Rough figures, taken from calculations and perturbed at random.

For vacancy-mediated Ta diffusion on the Ti sublattice in anatase TiO₂ (q = -3) (remark: The r2SCAN search in 96 sites also met a path whose top is at only about 2.3 eV), approximate r2SCAN gives the top of the highest hop in which the guest moves as about 2.3 eV.
Within the approximate r2SCAN approximation, the top of the highest hop in which the guest moves for vacancy-mediated Sb diffusion on the As sublattice in zinc-blende AlAs (q = -1) takes the value 2.73 eV.
Within the approximate r2SCAN approximation, the top of the highest hop in which the guest moves for vacancy-mediated Cu diffusion on the Ta sublattice in WC-type TaN (remark: 2 of the search's elastic bands or relaxations gave no result, which could hide a lower path) takes the value 0.64 eV.
Result for vacancy-mediated Be diffusion on the Al sublattice in zinc-blende AlAs (q = -4) (remark: The guest and the vacancy have formal charges of one sign, so they may repel, and be kept together only by the definition), approximate HSE06 level, top of the highest hop in which the guest moves: 1.85 eV.
Here the top of the highest hop in which the guest moves for vacancy-mediated C diffusion on the O sublattice in wurtzite BeO (q = -2) (remark: At the highest saddle the closed shell isn't the lowest electronic state) is given by approximate r2SCAN as about 5.56 eV.
With exchange and correlation described by approximate HSE06, the top of the highest hop in which the guest moves for F migration by the vacancy mechanism in GeO2 (P42/mnm, rutile, on O's site, paired with a vacancy of O, charge +3) (remark: The guest and the vacancy have formal charges of one sign, so they may repel, and be kept together only by the definition) is 1.79 eV.
Property: top of the highest hop in which the guest moves; system: vacancy-mediated Ga diffusion on the Al sublattice in wurtzite AlN (q = -3); approximate r2SCAN value: 1.47 eV.
Within approximate HSE06, the top of the highest hop in which the guest moves for Al migration by the vacancy mechanism in SiC (P63mc, 4H, on Si's site, paired with a vacancy of Si, charge -1, unpaired electrons: 2) comes to about 4.30 eV.
Result for vanadium migration by the vacancy mechanism in TiC (Fm-3m, rock-salt, on Ti's site, paired with a vacancy of Ti) (remark: The search reached its limit of time before it had tried every likely hop, so a lower path is likelier than usual; The C atoms round a vacancy of Ti can bond to each other in many ways, of which a search meets only some), approximate r2SCAN level, top of the highest hop in which the guest moves: about 5.18 eV.
We report the approximate r2SCAN top of the highest hop in which the guest moves for Bi migration by the vacancy mechanism in SiC (F-43m, 3C, on Si's site, paired with a vacancy of Si, charge 0, unpaired electrons: 1) (remark: The lowest form's or the saddle's largest moves, in the smaller cell and then in HSE06, add up to over 0.8 Å, so HSE06's value is less sure) as 4.0 eV.
Next is vacancy-mediated Cr diffusion on the Cu sublattice in fcc Cu, where approximate r2SCAN puts the top of the highest hop in which the guest moves at 0.3 eV.
For a system consisting of vacancy-mediated In diffusion on the Ti sublattice in anatase TiO₂ (q = -5) (remark: The guest and the vacancy have formal charges of one sign, so they may repel, and be kept together only by the definition), the approximate HSE06 top of the highest hop in which the guest moves is about 2.0 eV.
At the approximate r2SCAN level, the top of the highest hop in which the guest moves for vacancy-mediated As diffusion on the Te sublattice in zinc-blende ZnTe (q = -1) is about 2.42 eV.
Approximate r2SCAN top of the highest hop in which the guest moves for vacancy-mediated Ge diffusion on the In sublattice in bixbyite In₂O₃ (q = -2): 2.0 eV.
For vacancy-mediated Zn diffusion on the Ni sublattice in orthorhombic NiSi, the top of the highest hop in which the guest moves at the approximate r2SCAN level of theory is 2.3 eV.
